Task: estimate the ML-HSE06+SOC result for an In₀.₁₈₇₅Al₀.₆₈₇₅Ga₀.₁₂₅N/Al₀.₆₈₇₅In₀.₃₁₂₅N heterostructure grown on GaN(0001) (remark: this method failed a lab check).
Answer: valence band offset ΔEv (positive if lower in In₀.₃₁₂₅Al₀.₆₈₇₅N) -0.3 eV